Be3Si2O7 (P21), temperature: 300 by ML-r²SCAN => κ_L (avg., isotopically pure, 300 K, r2SCAN-BTE) 37 W m-1 K-1